crystal, space group, case, functional, remark, result
"SiCaOxNy glass (Si:Ca = 54:46, O:N = 91:9)", -, -, ML-DFT (r2SCAN), a learned potential made the glass, static relative permittivity 8.9
Y3ScS6, P-1, -, ML-DFT (r2SCAN), -, low-frequency dielectric constant 15.5
tetragonal WS, "I4_1md, #109", -, ML-DFT (r2SCAN), -, bulk elastic modulus 156 GPa
Ga0.32As0.27Te0.28Se0.13 glass, -, -, an ML model of a learned potential, -, mass per unit volume 4.92 g/cm³
Al0.49P0.29Si0.22O1.9 glass, -, -, ML-r²SCAN with HSE06's shift, a learned potential made the glass; this method failed a lab check, estimated optical band gap Eg from the Tauc plot 6.86 eV
TiN(110)–ZrS2 monolayer interface, -, -, ML-r²SCAN+rVV10, -, unrelaxed work of separation W_sep 1.72 J/m²
rhombohedral Sc4TeIn2, "R-3m, #166", -, ML-r²SCAN+rVV10, -, bulk elastic modulus 64 GPa
orthorhombic In2HfO5, "Pnma, #62", -, ML-DFT (r2SCAN), -, ion-clamped dielectric constant 4.80
triclinic ScAlO3, "P-1, #2", "Mn_Al, at the defect's most favorable μ limit", ML-r²SCAN with HSE06 band edges, further charges may be stable, formation energy ΔEf with the Fermi level at the center of the bandgap 0.62 eV
hexagonal CdSe(10-10) deposited on hexagonal NbN(10-11), -, -, ML-r²SCAN+rVV10, this method failed a lab check, separation work 2.14 J/m²
monoclinic MgWO4, "P2/c, #13", "Zn_O, at the defect's most favorable μ limit", ML-r²SCAN with HSE06 band edges, further charges may be stable, formation energy ΔEf with the Fermi level at the center of the bandgap 1.44 eV
Al0.79Mg0.21O1.395 glass, -, -, ML-r²SCAN+rVV10, a learned potential made the glass, modulus of elasticity 147 GPa
tetragonal TiO2, "I4_1/amd, #141", Nb_Ti, ML-r²SCAN with HSE06 band edges, further charges may be stable, transition level ε(1+/0) measured from the VBM 3.65 eV
TlAgTi2V2O10, Pna21, (010) surface, ML-r²SCAN+U+rVV10, -, valence band maximum below the vacuum level 6.78 eV
rhombohedral NaGaSi3As2O11, "R3, #146", -, ML-r²SCAN0, -, estimated electronic band gap 7.02 eV
tetragonal WRhPt, "I4mm, #107", -, ML-DFT (r2SCAN), -, estimated electronic band gap 0.00 eV